At the ML-r2SCAN meta-GGA level, Co14CuGa [Pmmn] shows a bare plasma frequency ωpl of 5.2 eV.